Machine-learning estimates, not calculations

Calculations on vanadium at the silicon position neighboring zinc at the carbon position in 3C-silicon carbide (space group #216) with estimated HSE06 hybrid DFT (remark: shallow levels aren't counted) yield a double donor level (2+/+) above E$_{v}$ of 0.11 eV.
Calculations on the Bi_Si-Pd_Si pair in silicon with ML-HSE06 yield a binding energy of the pair in charge state -1 of 0.79 eV.
With ML-HSE06, we obtain for Se on O's site next to interstitial H in ferroelectric orthorhombic HfO2 (remark: shallow levels aren't counted) a transition level for +1/-1 relative to the VBM of 3.98 eV.
Calculations on vacancy-mediated Se_O (V_O partner) in charge state 0 in Al2O3 (θ-phase) with surrogate r2SCAN yield a migration barrier of 4.37 eV.